Properties predicted by machine learning for materials that may not exist (not simulated directly)

| Compound | Space group | Theory | Phonon free energy at 1000 K [meV/atom] |
|---|---|---|---|
| GaAu₂GeO₄ | P2/m, No. 10 | ML-r2SCAN+U | -259 |
| Cr₆Cu₂NiTe₁₂ | C2/m, No. 12 | ML-r2SCAN | -453 |
| Cr₆GaGe | Pm-3, No. 200 | ML-r2SCAN | -332 |
| Sc₄Hf₃O₁₂ | R3, No. 146 | ML-r2SCAN | -208 |
| KSbO₂ | P222₁, No. 17 | ML-r2SCAN+rVV10 | -326 |
| Na₉Si₂Ag₃Mo₂Se₈ | P4₂/mcm, No. 132 | ML-r2SCAN+rVV10 | -443 |
| RbP₂IO₈ | C2/m, No. 12 | ML-r2SCAN | -206 |
| BaZrSi3O9 | Cc | ML-r2SCAN | -171 |
| Bi12GeO20 | I23 | ML-r2SCAN | -324 |
| Mn(MoO₂)₂(AsF₆)₂ | Fdd2, No. 43 | ML-r2SCAN+U | -281 |
| TlPrMo₂O₈ | P4/nnc, No. 126 | ML-r2SCAN | -280 |
| SrMnN₂ | P2₁/c, No. 14 | ML-r2SCAN | -263 |
| Ca₁₁Cu₇Ag₃PbF₄₁ | R-3c, No. 167 | ML-r2SCAN+U | -317 |
| CaSF | Cmce, No. 64 | ML-r2SCAN | -311 |
| BaLa2CoPo5 | P1 | ML-r2SCAN | -591 |
| Mg3Cr2N4 | C2/c | ML-r2SCAN | -173 |
| CdPdCl₆ | P-31c, No. 163 | ML-r2SCAN+rVV10 | -397 |
| Ba₁₀Zn₅As₆P₄ | P2/c, No. 13 | ML-r2SCAN+rVV10 | -477 |
| LaZnSbO | P4/nmm | ML-r2SCAN | -414 |
| CsNiAsO₄ | Pnma, No. 62 | ML-r2SCAN+U | -264 |
| In2NP | P-4m2 | ML-r2SCAN+rVV10 | -315 |
| Sr₂Ca₄NiPd₂ | Imm2, No. 44 | ML-r2SCAN | -497 |
| Cs₂MnSiS₄ | Fddd, No. 70 | ML-r2SCAN+rVV10 | -415 |
| Na3IrCl6 | P21/c | ML-r2SCAN | -408 |